Estimated by a model fitted to DFT

- HfO2 (Pca21, no. 29), zirconium-hydrogen pair (Zr_{Hf}–H_{i}): ML-estimated hybrid DFT (HSE06) (remark: shallow levels aren't counted) (+/-) thermodynamic transition level above the valence band edge 3.99 eV
- AlN, cadmium-yttrium pair (Cd_{Al}–Y_{Al}): surrogate hybrid DFT (HSE06) pair binding energy for n-type limit, EF = Ec (> 0 is attractive) -0.01 eV
- baddeleyite (ZrO2), arsenic-nitrogen pair (As_{O}–N_{i}): surrogate hybrid DFT (HSE06) (remark: shallow levels aren't counted) (0/2-) thermodynamic transition level above the valence band edge 3.26 eV
- 4H-SiC (P63mc, no. 186), sulfur-manganese pair (S_{C}–Mn_{i}): ML-predicted hybrid DFT (HSE06) (remark: shallow levels aren't counted) (4+/3+) thermodynamic transition level above the valence band edge 0.03 eV
- h-BN (P63/mmc, no. 194), lithium-vacancy pair (Li_{B}–V_{B}): ML-hybrid DFT (HSE06) pair binding energy for (Li_{B}-V_{B})^{0} from Li_{B}^{0} + V_{B}^{0} (> 0 is attractive) 3.86 eV
- alpha-quartz SiO2, calcium-calcium pair (Ca_{Si}–Ca_{Si}): ML-estimated hybrid DFT (HSE06) (remark: shallow levels aren't counted) (3-/4-) thermodynamic transition level above the valence band edge 4.83 eV
- ordered Hf0.5Zr0.5O2 (Pc, no. 7), vacancy-chromium pair (V_{O}–Cr_{i}), an ordered alloy: surrogate hybrid DFT (HSE06) pair binding energy for (V_{O}-Cr_{i})^{0} from V_{O}^{0} + Cr_{i}^{0} (> 0 is attractive) 1.2 eV
- Si, cobalt-chromium pair (Co_{i}–Cr_{i}): estimated hybrid DFT (HSE06) (remark: shallow levels aren't counted) (2+/+) thermodynamic transition level below the conduction band edge 0.71 eV
- A-La2O3, carbon-silicon pair (C_{La}–Si_{La}): ML-predicted hybrid DFT (HSE06) pair binding energy for (C_{La}-Si_{La})^{2-} from C_{La}^{3-} + Si_{La}^{+} (> 0 is attractive) 1.11 eV
- Ge, oxygen-zinc pair (O_{Ge}–Zn_{Ge}): ML-estimated hybrid DFT (HSE06) pair binding energy for (O_{Ge}-Zn_{Ge})^{-} from O_{Ge}^{+} + Zn_{Ge}^{2-} (> 0 is attractive) 1.46 eV
- ZnTe, iodine interstitial migration, 3+ charge state: ML-predicted hybrid DFT (HSE06) migration barrier 1.47 eV
- bixbyite In2O3, antimony-vacancy pair (Sb_{In}–V_{In}): estimated hybrid DFT (HSE06) pair binding energy for neutral defects (> 0 is attractive) 2.76 eV
- W, diffusion of tungsten-site tellurium via tungsten vacancies: estimated DFT (r2SCAN) migration barrier 2.33 eV
- wurtzite BeO, vacancy-cobalt pair (V_{O}–Co_{i}): estimated hybrid DFT (HSE06) (remark: shallow levels aren't counted) (+/0) thermodynamic transition level below the conduction band edge 2.9 eV
- alpha-quartz GeO2 (P3121), Ti on Ge's site next to interstitial Cl: ML-estimated hybrid DFT (HSE06) (remark: shallow levels aren't counted) (+/0) thermodynamic transition level above the valence band edge 3.35 eV
- rutile SnO2 (P42/mnm), Ta on Sn's site next to interstitial C: ML-hybrid DFT (HSE06) pair binding energy for (Ta_{Sn}-C_{i})^{5+} from Ta_{Sn}^{+} + C_{i}^{4+} (> 0 is attractive) -1.16 eV
- theta-Al2O3 (C2/m), Ga on Al's site next to Nb on Al's site: ML-estimated hybrid DFT (HSE06) pair binding energy for neutral defects (> 0 is attractive) 0.07 eV
- β-Ga2O3 (C2/m), F on O's site next to Se on O's site: ML-predicted hybrid DFT (HSE06) (remark: shallow levels aren't counted) (5+/3+) thermodynamic transition level above the valence band edge 0.44 eV
- Cu2O (Pn-3m, no. 224), tin-potassium pair (Sn_{Cu}–K_{i}): ML-estimated hybrid DFT (HSE06) (remark: shallow levels aren't counted) (2+/+) thermodynamic transition level above the valence band edge 0.94 eV
- β-Si3N4, sodium-scandium pair (Na_{Si}–Sc_{Si}): estimated hybrid DFT (HSE06) (remark: shallow levels aren't counted) (+/0) thermodynamic transition level above the valence band edge 0.4 eV
- zinc-blende Si0.5Ge0.5, complex of phosphorus replacing silicon and vanadium replacing germanium, an ordered alloy: ML-estimated hybrid DFT (HSE06) pair binding energy for EF = Ev + Eg/2 (> 0 is attractive) 0.8 eV
- 2H-WSe2 (P63/mmc, no. 194), hafnium-rhenium pair (Hf_{W}–Re_{W}): ML-estimated hybrid DFT (HSE06) pair binding energy for n-type limit, EF = Ec (> 0 is attractive) 0.46 eV
- AlAs (F-43m), Mo migration by the interstitial mechanism, zinc-blende, charge +3: ML-predicted DFT (r2SCAN) migration barrier 1.81 eV
- molybdenite (MoS2) (P63/mmc, no. 194), nitrogen-copper pair (N_{S}–Cu_{i}): estimated hybrid DFT (HSE06) pair binding energy for (N_{S}-Cu_{i})^{0} from N_{S}^{-} + Cu_{i}^{+} (> 0 is attractive) 1.18 eV